Machine-learning estimates for known or invented materials (not calculations):

According to ML-r2SCAN, Al1 Ge4 Ni2 Zn1 (#224) has a formation enthalpy of -0.09 eV/atom.
According to ML-r²SCAN+rVV10 with HSE06 band edges, a rhombohedral GeTe(11-20)/chalcopyrite CuAlTe₂(110) stack has a valence band offset Ev(GeTe) − Ev(CuAlTe₂) of 0.46 eV.
According to ML-HSE06, the N self-interstitial in Ca3 Ga1 N3 (#123) (remark: further charges may be stable) has a (0/+1) donor level above the valence band of 0.76 eV.
At the ML-r2SCAN level, the (130) surface of Nb3Ge (I-4) shows a workfunction of 3.91 eV.